Estimated by a model fitted to DFT

According to surrogate HSE06, the Ga_Al–Nb_Al center in α-aluminum(III) oxide (space group R-3c) has a binding energy (positive if they attract) (Ga_Al(-2) + Nb_Al(-1) → Ga_Al–Nb_Al(-3)) of 0.13 eV.